Panel (b): NiP0.85V0.15O5.5H4, room-temperature ML-estimated formation enthalpy -1.55 eV/atom.
Panel (b): Fe2MoO6 (Pbcn), room-temperature ML-estimated fundamental gap 1.3 eV.
Panel (b): BaNi2Sb2, room-temperature ML-estimated lattice thermal conductivity κ_L 1.6 W/(m K).
Panel (b): Ga0.97In0.03As, room-temperature ML-estimated fundamental gap 1.3 eV.